ML-r2SCAN shifted to the HSE06 gap gives monoclinic K2GdDy4Cu4HS10 (C2/m, no. 12) a static refractive index n(0) of 2.5.